Estimates, from a fitted model

ML-estimated elastic constant C12 [GPa]
Al0.25Co0.75Sb: 75
TiNiGeC: 130
Li0.66Co0.25Ni0.75O2 (R-3m): 87
W0.89V0.11: 199
Ca0.9Mg0.1F2: 48.8
In3Te7: 9.9
Tl3PO4 (P63): 17.7